A fitted model's guesses:

* Ba in W at 500 K: ML-r2SCAN free energy of segregation to grain boundaries -3.1 eV
* aluminum containing dissolved nitrogen at 800 kelvin: ML-r2SCAN free energy of segregation to grain boundaries -0.3 eV
* tungsten containing dissolved thallium at 700 kelvin: ML-r2SCAN free energy of segregation to grain boundaries -1.9 eV
* Cr in Cu at 400 K: ML-r2SCAN free energy of segregation to grain boundaries -0.3 eV
* tantalum containing dissolved gold at 450 kelvin: ML-r2SCAN free energy of segregation to grain boundaries -0.6 eV
* copper containing dissolved iron at 400 kelvin: ML-r2SCAN free energy of segregation to grain boundaries -0.2 eV
* molybdenum containing dissolved nickel at 750 kelvin: ML-r2SCAN free energy of segregation to grain boundaries -1.2 eV
* tungsten containing dissolved iodine at 600 kelvin: ML-r2SCAN free energy of segregation to grain boundaries -2.4 eV
* iridium containing dissolved zirconium at 850 kelvin: ML-r2SCAN free energy of segregation to grain boundaries -0.7 eV
* titanium containing dissolved molybdenum at 800 kelvin: ML-r2SCAN free energy of segregation to grain boundaries -0.4 eV
* copper containing dissolved manganese at 800 kelvin: ML-r2SCAN free energy of segregation to grain boundaries -0.2 eV
* ruthenium containing dissolved boron at 700 kelvin: ML-r2SCAN free energy of segregation to grain boundaries -1.6 eV